Task: estimate the ML-r²SCAN+rVV10 result for single-layer ZrSe2 supported on Fe(110).
Answer: unrelaxed work of separation W_sep 1.62 J/m²

Q: What does ML-r²SCAN+rVV10 give for single-layer MoSe2 supported on V(110)?
A: The unrelaxed work of separation W_sep is 1.80 J/m².

Task: estimate the ML-r²SCAN+rVV10 result for single-layer HfSe2 supported on Ir(111).
Answer: unrelaxed work of separation W_sep 1.15 J/m²

Q: What does ML-r²SCAN+rVV10 give for monolayer h-BN on NbC(100)?
A: The unrelaxed work of separation W_sep is 0.41 J/m².

Q: What does ML-r²SCAN+rVV10 give for single-layer GeS supported on MoSi2(110)?
A: The unrelaxed work of separation W_sep is 1.44 J/m².

Task: estimate the ML-r²SCAN+rVV10 result for single-layer α-In2Se3 (tetrahedral In down) supported on Re(0001).
Answer: unrelaxed work of separation W_sep 3.04 J/m²

Task: estimate the ML-r²SCAN+rVV10 result for monolayer ZrSe2 on Rh(111).
Answer: unrelaxed work of separation W_sep 1.57 J/m²

Task: estimate the ML-r²SCAN+rVV10 result for monolayer PdSe2 on ZrC(100).
Answer: unrelaxed work of separation W_sep 1.30 J/m²